Machine-learning estimates, not calculations

| compound | symmetry | system | theory | remark | result |
|---|---|---|---|---|---|
| h-BN | P63/mmc | Al replacing a B atom paired with Sr at a B site | ML-predicted HSE06 | shallow levels aren't counted | thermodynamic charge transition level (0/-1) from the valence band 2.5 eV |
| baddeleyite-type HfO2 | - | complex of C at an O site and Mn at a Hf site | ML-estimated HSE06 | - | pair binding energy at total charge +4 3.13 eV |
| HfZrO4 | Pc | single In atom replacing Zr and the Sr-on-Hf substitution on neighbouring sites, an ordered alloy | ML-HSE06 | shallow levels aren't counted | transition level for +2/+1 relative to the VBM 0.39 eV |
| zinc-blende InP | F-43m | nearest-neighbour pair of the In_i defect and an interstitial Mn atom | estimated HSE06 | shallow levels aren't counted | thermodynamic charge transition level (+1/0) from the valence band 1.33 eV |